At the ML-r2SCAN level, Bi18CScSn5Zr29 (space group P312) shows an enthalpy of formation of -0.54 eV per atom. At the ML-G0W0 with spin-orbit coupling level, B2O4Sr (space group Pccn) shows a predicted electronic band gap of 8.66 eV. According to ML-r2SCAN+rVV10, Ga2AlSe3 (space group P-31m) has a CBM effective mass of 0.36 mₑ. At the ML-r2SCAN level, AgAuCaSr (space group F-43m) shows an incompressibility of 42.4 GPa. According to ML-r2SCAN, HfNbO6Sr2 (space group P4/mmm) has a predicted electronic band gap of 0.00 eV. According to ML-r2SCAN, Ag5InNa (space group I-4m2) has an incompressibility of 71 GPa. According to ML-r2SCAN, quasi-harmonic to first order, K2Ba3Mo3Re2O20 (space group I41/a) has a direction-averaged linear expansion coefficient αL(300 K) computed with the r2SCAN functional of 16.6 10⁻⁶/K. At the ML-r2SCAN+rVV10 level, Cs3GaO3 (space group P213) (remark: without LO-TO splitting) shows an ω_max(Γ) of 651 cm^-1.